# Surrogate-model predictions for known or invented materials

Au5O8 (gold oxide) (Imm2) by ML-r2SCAN+U → elastic shear modulus 29.0 GPa
BaSr7Ta32O88 (P312) by ML-r2SCAN → estimated VBM–CBM gap 4.07 eV